{"formula": "Zr₂MoZn", "sg": "P4/mmm, #123", "xc": "ML-DFT (r2SCAN)", "reflectivity for light of wavelength 450 nm [%]": 52.2}
{"formula": "Hf₁₂Mn₃VSn₃", "sg": "Pmmm, #47", "xc": "ML-DFT (r2SCAN)", "reflectivity for light of wavelength 450 nm [%]": 49.8}
{"formula": "Y₄AlSi₃", "sg": "Pmm2, #25", "xc": "ML-DFT (r2SCAN)", "reflectivity for light of wavelength 450 nm [%]": 43.2}
{"formula": "TiTaZrRh", "sg": "F-43m, #216", "xc": "ML-DFT (r2SCAN)", "reflectivity for light of wavelength 450 nm [%]": 55.9}
{"formula": "CaNiSn₃", "sg": "I4mm, #107", "xc": "ML-DFT (r2SCAN)", "reflectivity for light of wavelength 450 nm [%]": 59.5}
{"formula": "Ti₂Pt₃Zn₃", "sg": "Pmmm, #47", "xc": "ML-DFT (r2SCAN)", "reflectivity for light of wavelength 450 nm [%]": 47.7}
{"formula": "WNiRu", "sg": "Pnma", "xc": "ML-DFT (r2SCAN)", "reflectivity for light of wavelength 450 nm [%]": 60.8}
{"formula": "PdZn2Al", "sg": "I4/mmm", "xc": "ML-DFT (r2SCAN)", "reflectivity for light of wavelength 450 nm [%]": 60.7}
{"formula": "pentlandite-type Co₈RhS₈", "xc": "ML-DFT (r2SCAN)", "reflectivity for light of wavelength 450 nm [%]": 57.8}
{"formula": "Mg₆Pd₂Sn", "sg": "Immm, #71", "xc": "ML-DFT (r2SCAN)", "reflectivity for light of wavelength 450 nm [%]": 69.8}
{"formula": "Co₂₈Ni₁₁Ir₈", "sg": "Pmmm, #47", "xc": "ML-DFT (r2SCAN)", "reflectivity for light of wavelength 450 nm [%]": 61.8}
{"formula": "Ti₄Cr₃Mn₅", "sg": "Amm2, #38", "xc": "ML-DFT (r2SCAN)", "reflectivity for light of wavelength 450 nm [%]": 55.2}
{"formula": "IrPt6Zn", "sg": "P4/mmm", "xc": "ML-DFT (r2SCAN)", "reflectivity for light of wavelength 450 nm [%]": 67.7}
{"formula": "RhRu2Al3", "sg": "Cmmm", "xc": "ML-DFT (r2SCAN)", "reflectivity for light of wavelength 450 nm [%]": 40.9}
{"formula": "Pd₃Cu", "sg": "I4/mmm, #139", "xc": "ML-DFT (r2SCAN)", "reflectivity for light of wavelength 450 nm [%]": 62.3}
{"formula": "SrPt₅Cu₂", "sg": "Immm, #71", "xc": "ML-DFT (r2SCAN)", "reflectivity for light of wavelength 450 nm [%]": 56.5}
{"formula": "Y₈Ag₁₁Pt₂Au₇", "sg": "C2/m, #12", "xc": "ML-DFT (r2SCAN)", "reflectivity for light of wavelength 450 nm [%]": 46.5}
{"formula": "Pd₂CoBi₆", "sg": "P-3m1, #164", "xc": "ML-DFT (r2SCAN)", "reflectivity for light of wavelength 450 nm [%]": 65.5}
{"formula": "BaEuV2O7", "sg": "P-3m1", "xc": "ML-r2SCAN+U", "reflectivity for light of wavelength 450 nm [%]": 12.9}
{"formula": "TaPd₄Cu₅", "sg": "P-1, #2", "xc": "ML-DFT (r2SCAN)", "reflectivity for light of wavelength 450 nm [%]": 58.5}
{"formula": "NaLa₅Y₄Ti₅Pd₁₅", "sg": "Fdd2, #43", "xc": "ML-DFT (r2SCAN)", "reflectivity for light of wavelength 450 nm [%]": 44.2}
{"formula": "La₄Zr₂Ni₁₂Ir₃Pt₂", "sg": "I4/mmm, #139", "xc": "ML-DFT (r2SCAN)", "reflectivity for light of wavelength 450 nm [%]": 55.0}
{"formula": "Bi3Sb3Cl4O4F", "sg": "R-3", "xc": "ML-DFT (r2SCAN)", "reflectivity for light of wavelength 450 nm [%]": 24.0}
{"formula": "ZrPt₅Si", "sg": "P4/mmm, #123", "xc": "ML-DFT (r2SCAN)", "reflectivity for light of wavelength 450 nm [%]": 59.6}